- Lu2CSe (P63/mmc, #194), (20-21) slab: an ML model of the study of adsorption in HSE06+D4 (starting from r²SCAN's structures) nitrogen adsorption energy E_ads at the HSE06-D4 level -1.33 eV
- Fe-Pt compound Fe8Pt (R-3, #148), (4-1-32) slab: an ML model of the study of adsorption in HSE06 (starting from r²SCAN's structures) hybrid-DFT (HSE06) adsorption energy for *O -0.96 eV
- RbP3O8 (Cmcm), (010) surface: ML-DFT (r2SCAN) CH3 adsorption energy (r2SCAN) 1.95 eV
- triiron aluminide (P63/mmc, #194), (10-10) slab: an ML model of the study of adsorption in HSE06+D4 (starting from r²SCAN+rVV10's structures) CO adsorption energy (HSE06+D4) -1.83 eV
- Pt6Pd3VAl12Ti2Y6 (P1, #1), (103) slab: ML-DFT (r2SCAN) E_ads(H) from r2SCAN -0.85 eV
- MgPd2In (Fm-3m), (100) surface: ML-RPBE OH adsorption energy (RPBE) -0.42 eV
- Co4Ge3S5 (Pca21, #29), (010) slab: ML-DFT (r2SCAN) H2O adsorption energy (r2SCAN) -0.74 eV
- Fe-Co compound Fe4Co3 (R-3m, #166), (0001) slab: ML-RPBE OH adsorption energy (RPBE) -0.53 eV